| crystal | symmetry | system | functional | work function [eV] |
|---|---|---|---|---|
| KIn3NiTe3Mo3 | P3, #143 | (20-21) facet | ML-r2SCAN+rVV10 | 3.88 |